Approximate values from a learned model for known or invented materials.

Task: estimate the ML-r2SCAN+rVV10 result for CsYSnBr6 (P312).
Answer: hole mass parallel to the c-axis 17.3 m_e

Task: estimate the ML-r2SCAN+rVV10 result for Ba3Ca3Zn3Te3O11 (Pmm2).
Answer: hole mass parallel to the c-axis 2.27 m_e

Q: What does ML-r2SCAN+rVV10 give for BrClSn (Pnma)?
A: The hole mass parallel to the c-axis is 1.87 m_e.

Q: What does ML-r2SCAN give for NaGaGeO4 (R-3)?
A: The hole mass parallel to the c-axis is 8.8 m_e.

Q: What does ML-r2SCAN+rVV10 give for Cs3Mg2I7 (I4/mmm)?
A: The hole mass parallel to the c-axis is 9.2 m_e.

Task: estimate the ML-r2SCAN result for FeS4SiTl2 (I-4).
Answer: hole mass parallel to the c-axis 9.9 m_e

Q: What does ML-r2SCAN give for DyGdO42Re6S6 (P-1)?
A: The hole mass parallel to the c-axis is 21.0 m_e.

Task: estimate the ML-r2SCAN+rVV10 result for ZrF4·3H2O (P21/c).
Answer: hole mass parallel to the c-axis 9.5 m_e